Estimates for ideal, clean interfaces

Compound; Theory; Remark; Result
LaInO3 (110) [Pnma]/MgNb2O6 (100) [Pbcn] interface; surrogate r²SCAN+rVV10; -; ideal work of separation (W_sep) 1.77 J/m2
Ce (111)/Al2O3 (0001) (corundum type) stack; surrogate r²SCAN+rVV10; this method failed a lab check: a work of adhesion's change between two substrates; separation work 1.98 J/m2
Co2MnSi (111) [Fm-3m]/NaHF2 (01-12) [R-3m] interface; surrogate r²SCAN+rVV10; this method failed a lab check: work of separation; ideal work of separation (W_sep) 0.72 J/m2
Rh2S3 (100) [Pbcn]/MgO (100) [Fm-3m] interface; surrogate r²SCAN+rVV10; -; ideal work of separation (W_sep) 0.58 J/m2
MoTe2 (0001) [P63/mmc]/ScVO4 (100) [I41/amd] interface; surrogate r²SCAN+rVV10; -; ideal work of separation (W_sep) 0.37 J/m2
Tm (0001) [P63/mmc]/Ti2GaC (0001) [P63/mmc] interface; surrogate r²SCAN+rVV10; -; ideal work of separation (W_sep) 3.43 J/m2
CuAu (101)/wolframite-type ZnWO4 (010) stack; surrogate r²SCAN+rVV10; this method failed a lab check: a work of adhesion's change between two substrates; separation work 0.76 J/m2
YRh2 (111) [Fd-3m]/KLaTe2 (0001) [R-3m] interface; surrogate r²SCAN+rVV10; this method failed a lab check: work of separation; ideal work of separation (W_sep) 1.16 J/m2
Re (0001)/lithium metasilicate-type Li2SiO3 (100) stack; surrogate r²SCAN+rVV10; this method failed a lab check: a work of adhesion's change between two substrates; separation work 0.53 J/m2
YIr2 (100) [Fd-3m]/CaHBr (001) [P4/nmm] interface; surrogate r²SCAN+rVV10; this method failed a lab check: work of separation; ideal work of separation (W_sep) 0.5 J/m2
Fm-3m ScS(100) on P21/c SrNb2O6(010); surrogate r²SCAN+rVV10; this method failed a lab check: work of separation; ideal work of separation (W_sep) 1.16 J/m2
Al (100) [Fm-3m]/RuS2 (100) [Pa-3] interface; surrogate r²SCAN+rVV10; this method failed a lab check: work of separation; ideal work of separation (W_sep) 1.79 J/m2
C2/m As2Te3(100) on P4mm BaTiO3(100); surrogate r²SCAN+rVV10; -; ideal work of separation (W_sep) 0.31 J/m2
NaTmS2 (10-14) [R-3m]/NaHoS2 (10-14) [R-3m] interface; surrogate r²SCAN+rVV10; -; ideal work of separation (W_sep) 1.31 J/m2
Ta2Ni (110) [I4/mcm]/Na3As (10-10) [P63/mmc] interface; surrogate r²SCAN+rVV10; this method failed a lab check: work of separation; ideal work of separation (W_sep) 1.81 J/m2
FeAl6 (001) [Cmcm]/Bi2Ru2O7 (111) [Fd-3m] interface; surrogate r²SCAN+rVV10; -; ideal work of separation (W_sep) 3.31 J/m2